These calculated values have been blurred a little, so none is exact

formula, system, functional, binding energy (positive if they attract) (Sr_Hf(-1) + Cu_i(+2) → Sr_Hf–Cu_i(+1)) [eV]
monoclinic HfO2, "nearest-neighbor pair of an extra, interstitial copper atom and strontium in place of one hafnium atom", approximate HSE06, 1.41